Ba2LuNbSn3O12 [P-1, No. 2] by ML-r2SCAN → Tr(κ_L)/3 of the isotopically pure material at room temperature (BTE, r2SCAN functional) 3.7 W/m·K
OsBeSi [Fdd2, No. 43], neutral Be vacancy, Be-rich chemical potentials by ML-r2SCAN → E_f 1.46 eV
1L BiOCl/AuAl2 (111) by ML-r2SCAN+rVV10 with HSE06 band edges (remark: this method failed a lab check) → n-type Schottky barrier height -0.37 eV
MgBaHf2P4 [P-1, No. 2] by ML-r2SCAN+rVV10 → K_0 81 GPa
VMo2O2F9 [Cmcm] by ML-HSE06 → high-frequency relative permittivity 3.03
F-43m GaP(100) on Fm-3m HfO2(110) by ML-r2SCAN+rVV10 (remark: this method failed a lab check) → interface separation energy 1.29 J/m^2
β-(Al0.375Ga0.625)2O3/β-Al0.25In0.25Ga1.5O3 heterostructure (substrate: β-Al0.25In0.25Ga1.5O3(−201)) by an ML model of a dielectric-dependent hybrid with spin–orbit coupling (remark: this method failed a lab check) → valence-band edge of β-Al0.75Ga1.25O3 above that of β-Al0.25In0.25Ga1.5O3 -0.16 eV
non-crystalline Si–Y–O–N (34.5 at.% Si, 3.8 at.% Y, 35.1 at.% O and 26.5 at.% N) by ML-r2SCAN+rVV10 (remark: a learned potential made the glass) → formation energy -2.14 eV per atom
Ga4Rh3Cu [Pm] by ML-r2SCAN → elastic shear modulus 59 GPa
Ca3MgAl2Ag2Se8 [I-42m, No. 121], (102) surface plane by ML-r2SCAN+rVV10 → specific surface energy 0.57 J/m^2
Rh (111)/M′-fergusonite-type YTaO4 (010) stack by ML-r2SCAN+rVV10 with HSE06 band edges → n-type Schottky barrier height 1.51 eV
amorphous H52Si33N15 at 1.970 g/cm³ by ML-r2SCAN+rVV10 (remark: a learned potential made the glass) → formation energy -0.23 eV per atom